crystal	space group	method	second-order elastic constant C12 [GPa]
MnIr4Ca	F-43m	ML-r²SCAN	172